Machine-learning estimates, not calculations

PrB$_6$(111) grown on AlB$_2$(0001) | estimated r2SCAN+rVV10 | work of separation 2.46 J/m²
Re(0001) grown on Os(10-11) | estimated r2SCAN+rVV10 | work of separation 6.83 J/m²
Ca$_2$Ta$_2$O$_7$(100) grown on monoclinic BiVO$_4$(010) | estimated r2SCAN+rVV10 | work of separation 1.21 J/m²
Ag(001)/V-ended aluminium diboride-structured VB$_2$(0001) interface | estimated r2SCAN+rVV10 (remark: this method has passed no lab check, and failed one on pairs that react) | work of separation 3.18 J/m²
CdSnP$_2$(101) grown on AlInAs$_2$(100) [zincblende (110)] | estimated r2SCAN+rVV10 | work of separation 0.97 J/m²
Ag(111) grown on NiSb$_2$(110) | estimated r2SCAN+rVV10 | work of separation 1.79 J/m²
PtSn(10-10) grown on Sr$_2$Sn(100) | estimated r2SCAN+rVV10 (remark: this method failed a lab check: work of separation) | work of separation 1.65 J/m²
Fe(110) grown on Nb$_2$C(201) | estimated r2SCAN+rVV10 | work of separation 4.32 J/m²
Zr$_3$O(0001) grown on Nb$_5$Si$_3$(101) | estimated r2SCAN+rVV10 | work of separation 4.08 J/m²
YNiBi(100) grown on ScPtSb(100) | estimated r2SCAN+rVV10 | work of separation 2.22 J/m²
Zn$_2$V$_2$O$_7$(021) grown on RbIO$_3$(11-20) | estimated r2SCAN+rVV10 | work of separation 0.6 J/m²
ScB$_{12}$(110) grown on SrSe(100) | estimated r2SCAN+rVV10 (remark: this method failed a lab check: work of separation) | work of separation 1.16 J/m²
CsBr(100) grown on NdSe$_2$(100) | estimated r2SCAN+rVV10 | work of separation 0.43 J/m²
P4/mbm Mo3B2(110) on P42/mnm MgH2(100) | estimated r2SCAN+rVV10 (remark: this method failed a lab check: work of separation) | work of separation 2.67 J/m²
BeS(110) grown on SrHfO$_3$(001) | estimated r2SCAN+rVV10 | work of separation 1.95 J/m²
P63/mmc NiSb(10-10) on I-42d ZnGeP2(110) | estimated r2SCAN+rVV10 (remark: this method failed a lab check: work of separation) | work of separation 1.43 J/m²